{"compound": "SnGe", "space_group": "No. 129", "method": "ML-r2SCAN meta-GGA", "C44 [GPa]": 31.5}
{"compound": "Ba2HfOS3", "space_group": "No. 71", "method": "ML-r2SCAN meta-GGA", "C44 [GPa]": 29.3}
{"compound": "SrGe6N8", "space_group": "No. 44", "method": "ML-r2SCAN meta-GGA", "C44 [GPa]": 63.0}
{"compound": "Sc2WO2", "space_group": "No. 136", "method": "ML-r2SCAN meta-GGA", "C44 [GPa]": 83.0}
{"compound": "CuFe4Hf3", "space_group": "No. 123", "method": "ML-r2SCAN meta-GGA", "C44 [GPa]": 56.1}
{"compound": "C16H30Cl2O4", "space_group": "C2", "method": "ML-r2SCAN+rVV10", "C44 [GPa]": 5.3}
{"compound": "TiRh5In4", "space_group": "No. 123", "method": "ML-r2SCAN meta-GGA", "C44 [GPa]": 81.6}
{"compound": "Ti6ZnAl", "space_group": "No. 200", "method": "ML-r2SCAN meta-GGA", "C44 [GPa]": 65.0}
{"compound": "Mn2SiNi4GePd2", "space_group": "No. 123", "method": "ML-r2SCAN meta-GGA", "C44 [GPa]": 95.7}
{"compound": "Sr2NbGa3Ni2Pt7", "space_group": "No. 1", "method": "ML-r2SCAN meta-GGA", "C44 [GPa]": 53.1}
{"compound": "Mn2AlZnGaNi2Pd", "space_group": "No. 216", "method": "ML-r2SCAN meta-GGA", "C44 [GPa]": 101.7}
{"compound": "Ca4GeAs4", "space_group": "No. 14", "method": "ML-r2SCAN+rVV10", "C44 [GPa]": 29.7}
{"compound": "Zn5MnAu6", "space_group": "Immm", "method": "ML-r2SCAN meta-GGA", "C44 [GPa]": 46.9}
{"compound": "Y2NiSi3", "space_group": "No. 69", "method": "ML-r2SCAN meta-GGA", "C44 [GPa]": 72.1}
{"compound": "La6Ag2Ru", "space_group": "No. 164", "method": "ML-r2SCAN meta-GGA", "C44 [GPa]": 13.5}
{"compound": "NaS", "space_group": "No. 140", "method": "ML-r2SCAN+rVV10", "C44 [GPa]": 16.5}
{"compound": "MgNiCuGe", "space_group": "P-3m1", "method": "ML-r2SCAN meta-GGA", "C44 [GPa]": 50.8}
{"compound": "AgZnNb2Se6", "space_group": "No. 163", "method": "ML-r2SCAN+rVV10", "C44 [GPa]": 9.3}
{"compound": "Sr2Al2Ni4SnGe", "space_group": "No. 194", "method": "ML-r2SCAN meta-GGA", "C44 [GPa]": 35.5}
{"compound": "Pd8Si2Sb", "space_group": "No. 12", "method": "ML-r2SCAN meta-GGA", "C44 [GPa]": 54.8}
{"compound": "K4SiS4", "space_group": "Cc", "method": "ML-r2SCAN+rVV10", "C44 [GPa]": 9.6}
{"compound": "BaCuF6", "space_group": "No. 2", "method": "ML-r2SCAN meta-GGA", "C44 [GPa]": 26.5}
{"compound": "AgCrSeF2", "space_group": "No. 123", "method": "ML-r2SCAN meta-GGA", "C44 [GPa]": 13.4}
{"compound": "MgMnSi2O6", "space_group": "No. 15", "method": "ML-r2SCAN+U", "C44 [GPa]": 67.1}